These calculated values have been blurred a little, so none is exact.

The approximate DFT-r2SCAN functional places the migration barrier (in all three dimensions) for Al migration by the vacancy mechanism in C (Fd-3m, diamond-cubic, on C's site, paired with a vacancy of C, charge -2, unpaired electrons: 1) (remark: The r2SCAN search in the smaller supercell gave a path whose top lies 0.2 eV above this path's highest saddle in that same cell) at about 6.89 eV.
In the case of Zr migration by the interstitial mechanism in Si3N4 (P63/m, β-phase, charge +2, unpaired electrons: 2), the migration barrier (along [0 0 1]) from approximate DFT-HSE06 is 0.95 eV.
Approximate DFT-r2SCAN puts the migration barrier (within the (0 0 1) plane) for vacancy-assisted diffusion of substitutional Ga on Ti sites in hcp Ti (#194) at about 1.32 eV.
For vacancy-assisted diffusion of substitutional Ta on Hf sites in monoclinic HfO2 (#14, 3- charge state), we find the approximate DFT-r2SCAN migration barrier (along [0 0 1]) to be about 3.5 eV.
The short answer is that the approximate DFT-HSE06 migration barrier (in all three dimensions) for N migration by the interstitial mechanism in Al2O3 (R-3c, corundum, charge -3) is about 2.1 eV.
Next is Ge migration by the interstitial mechanism in LaAlO3 (R-3c, rhombohedral, charge +4), where approximate DFT-r2SCAN puts the migration barrier (along [1 2 -1]) at about 1.38 eV.
The approximate DFT-HSE06 data give the migration barrier (within the (0 0 1) plane) for Sb migration by the interstitial mechanism in LiTaO3 (R3c, rhombohedral, charge +3) as about 4.61 eV.
